Q: What does ML-evGW0 give for Li3BiS4O5 in F-43m?
A: The estimated band gap is 4.31 eV.

Task: estimate the ML-DFT (r2SCAN) result for the (0001) surface of In2SiS in P-3m1.
Answer: ionization potential 5.63 eV

Task: estimate the ML-r2SCAN+rVV10 result for the (110) surface of YbPd3P in Pm-3m.
Answer: surface energy 1.50 J/m2

Q: What does ML-hybrid DFT (HSE06) give for Mn3Be3As4 in I-43m?
A: The estimated band gap is 1.19 eV.

Q: What does ML-hybrid DFT (HSE06) give for Be2ZrGeO6 in Fm-3m?
A: The estimated band gap is 4.93 eV.

Q: What does ML-HSE06 with spin–orbit coupling give for the AlAs/Al0.875Ga0.125As0.875P0.0625Sb0.0625 heterojunction, pseudomorphic on GaAs(110) (remark: this method failed a lab check)?
A: The electron barrier from the first layer into the second is 0.01 eV.

Q: What does ML-r2SCAN+D3 give for melt-quenched amorphous Ga12Ge5S74Sb9 (remark: a learned potential made the glass)?
A: The formation energy is -0.22 eV/atom.

Q: What does ML-hybrid DFT (HSE06) give for Ca5NbN5 in Pbcm?
A: The estimated band gap is 2.49 eV.

Task: estimate the ML-r2SCAN+rVV10 result for melt-quenched amorphous B0.69Bi0.31O1.5 (remark: a learned potential made the glass).
Answer: density 5.03 g/cm³

Q: What does ML-DFT (r2SCAN) give for Ni2RuZn in P4/mmm?
A: The bulk modulus is 209 GPa.

Q: What does ML-DFT (r2SCAN) give for AgGa2 in Immm?
A: The plasma frequency is 8.69 eV.

Task: estimate the ML-DFT (r2SCAN) result for Na2Al3SiP4 in P2_13.
Answer: electron effective mass 1.53 m_e

Q: What does ML-r2SCAN with HSE06 band edges give for Cr on Zr's site in ZrO2 in Pca21 (in the growth that favours it most) (remark: further charges may be stable)?
A: The formation energy with Fermi level in mid gap is 0.84 eV.

Task: estimate the ML-DFT (r2SCAN) result for amorphous Zn56Sb27Ba17 oxide (remark: a learned potential made the glass).
Answer: static dielectric constant 13.5

Task: estimate the ML-r2SCAN+U result for Mn5Fe5Co3O25 in Cm.
Answer: hole mass 6.9 m_e

Task: estimate the ML-r2SCAN+rVV10 with HSE06 band edges result for interstitial Ni in NiBi2O4 in C2/m (in the growth that favours it most) (remark: further charges may be stable).
Answer: formation energy with Fermi level in mid gap 1.27 eV

Q: What does ML-DFT (r2SCAN) give for Pr2Zr2O7 in C2/m?
A: The electronic permittivity by r2SCAN is 3.58.

Task: estimate the ML-DFT (r2SCAN) result for Ca8Fe2Pd in P6_3/mmc.
Answer: plasma frequency 1.75 eV

Q: What does ML-DFT (r2SCAN) give for a-B7Fe75K5Ni13 (remark: a learned potential made the glass; the modulus is about 15% above a fully relaxed glass's)?
A: The Young's modulus is 110 GPa.

Task: estimate the ML-DFT (r2SCAN) result for Rh3Zn/a-Al2O3 (remark: a learned potential made the glass).
Answer: unrelaxed work of separation 1.27 J/m²

Task: estimate the ML-DFT (r2SCAN) result for a-Fe80La16Ta4 (remark: a learned potential made the glass).
Answer: density 7.58 g/cm³

Task: estimate the ML-DFT (r2SCAN) result for AgB3O5 in Pna2_1.
Answer: hole mass 9.3 m_e

Q: What does ML-hybrid DFT (HSE06) give for CuCr4VSe8 in F-43m?
A: The estimated band gap is 0.38 eV.

Q: What does ML-HSE06 with spin–orbit coupling give for the Si/Si1−xGex (x = 0.0625) heterojunction, pseudomorphic on Si(001) (remark: this method failed a lab check)?
A: The hole barrier from the first layer into the second is -0.06 eV.

Task: estimate the ML-r2SCAN+rVV10 result for amorphous Fe83Si11Sr6 oxide (remark: a learned potential made the glass).
Answer: density 4.68 g/cm³

Task: estimate the ML-r2SCAN+rVV10 result for MoAs6Se6O12 in I-4c2.
Answer: electron effective mass 2.34 m_e

Q: What does ML-DFT (r2SCAN) give for TiMoGaC in P6_3mc?
A: The shear modulus is 120 GPa.

Q: What does ML-r2SCAN+rVV10 give for melt-quenched amorphous B2O3-doped SrO (17.6 mol% B2O3) (remark: a learned potential made the glass)?
A: The formation energy is -3.02 eV/atom.

Task: estimate the ML-DFT (r2SCAN) result for the (010) surface of Mo8Sc7PO24 in P-1.
Answer: ionization potential 4.23 eV

Q: What does ML-r2SCANh give for Sc3InO6 in Cmc2_1?
A: The electronic permittivity is 4.39.

Q: What does ML-DFT (r2SCAN) give for Sc2Pa3Sb3 in P321?
A: The mean linear thermal expansion at 300 K is 9.7 ppm/K.

Q: What does ML-DFT (r2SCAN) give for V3Zn5 in Cmcm?
A: The plasma frequency is 2.47 eV.